Estimated by a model fitted to DFT

According to ML-predicted r2SCAN+rVV10, tetragonal Ti5Si4 (001) grown on hexagonal AuSn (10-11) has a work of separation of 2.79 J/m².

According to ML-predicted r2SCAN+rVV10, cubic ZnS (111)A grown on cubic Si (111) has a work of separation of 1.53 J/m².